entry: Cd2Si | ML-estimated Young's modulus | 70 GPa
entry: ScAg3P2Se8 | ML-estimated bandgap | 2.09 eV
entry: Cu4OF6 (P63mc) | ML-estimated thermal conductivity | 3.58 W/m·K
entry: SrAsSe3 | ML-estimated bandgap | 1.85 eV